Neural-network predictions for possibly hypothetical materials (not first-principles results):

With ML-r²SCAN, we obtain for Mg₅Pt₄Ga₂ (space group No. 2) an intensity reflection coefficient at 633 nm of 62.2 %.

With ML-r²SCAN, we obtain for TaLi2VN (space group P4/mmm) an average interband contribution to Im(ε) in the 800–2500 nm range of 24.7.

With ML-r²SCAN+rVV10 and r²SCAN, we obtain for Sb2O3 (space group P21) a maximum piezoelectric coupling k² for the thickness mode of 2.73 %.

With ML-r²SCAN shifted to the HSE06 gap, we obtain for LiSbSO₆ (space group No. 163) a RI at 589 nm (polarization ⊥ c) of 1.87.